Task: estimate the ML-r2SCAN+rVV10 result for amorphous Zn64Ge19W13In4 oxide (remark: a learned potential made the glass).
Answer: gravimetric density 5.70 g/cm³

Q: What does ML-r2SCAN+rVV10 give for amorphous 74BaO-26MgO (mol%) (remark: a learned potential made the glass)?
A: The gravimetric density is 5.14 g/cm³.

Q: What does ML-r2SCAN+rVV10 give for amorphous 67SiO2-26MgO-7GeO2 (mol%) (remark: a learned potential made the glass)?
A: The gravimetric density is 2.62 g/cm³.

Task: estimate the ML-r2SCAN+rVV10 result for amorphous 78.6Ga2O3-21.4SiO2 (mol%) (remark: a learned potential made the glass).
Answer: gravimetric density 4.80 g/cm³